Surrogate-model predictions

ML-estimated r2SCAN predicts that Hf migration by the interstitial mechanism in GaAs (F-43m) (zinc-blende, charge +2) has a migration barrier of 1.68 eV. surrogate r2SCAN gives diffusion of interstitial Sc in zinc blende ZnSe (charge state +3) a migration barrier of 1.36 eV. estimated r2SCAN gives Se migration by the interstitial mechanism in SiO2 (P3221) (α-quartz, charge -2) a migration barrier of 0.49 eV. estimated r2SCAN gives diffusion of interstitial Ga in rock salt magnesia (charge state -1) a migration barrier of 0.86 eV. estimated r2SCAN predicts that Ba migration by the vacancy mechanism in Mo (Im-3m) (bcc, on Mo's site, paired with a vacancy of Mo) has a migration barrier of 1.94 eV. ML-estimated r2SCAN gives diffusion of interstitial Nb in zinc blende aluminum arsenide (charge state 0) a migration barrier of 1.78 eV. ML-estimated HSE06 predicts that diffusion of interstitial Si in zinc blende boron arsenide (charge state +2) has a migration barrier of 1.62 eV. ML-predicted HSE06 predicts that diffusion of interstitial W in θ-aluminum oxide (charge state +3) has a migration barrier of 1.84 eV. ML-r2SCAN gives diffusion of interstitial Ru in wurtzite aluminum nitride (charge state 0) a migration barrier of 1.77 eV. ML-r2SCAN gives Pd migration by the interstitial mechanism in La2O3 (P-3m1) (hexagonal, charge +2) a migration barrier of 1.52 eV. ML-predicted r2SCAN predicts that diffusion of interstitial Cr in diamond-cubic silicon (charge state 0) has a migration barrier of 0.85 eV. ML-predicted HSE06 gives diffusion of interstitial Ti in 3C-silicon carbide (charge state +1) a migration barrier of 2.55 eV.